ML-r²SCAN, quasi-harmonic to first order gives YV5Ge3 (Pnma) an αV/3 at 300 K (r2SCAN) of 9.4 ×10⁻⁶ K⁻¹.